Machine-learning estimates for possibly hypothetical materials (not simulated directly).

At the ML-r2SCAN with HSE06 band edges level, Rh on Na's site in RbNa2BO3 [Pmmn] (in the growth that favours it most) (remark: further charges may be stable) shows a defect formation energy at mid-gap of 2.0 eV.